Predictions of a model fitted to DFT for known or invented materials (not first-principles results):

With ML-HSE, we obtain for Mg2ZrSe4(010) in Pbam (from the bulk band edges) an ionization energy of 6.15 eV. With ML-HSE06 + spin-orbit coupling, we obtain for the GaAs0.6875Sb0.3125/AlAs0.625Sb0.375 interface (substrate: In0.5Al0.5As(001)) (remark: this method failed a lab check) a hole barrier from the first layer into the second of 0.46 eV.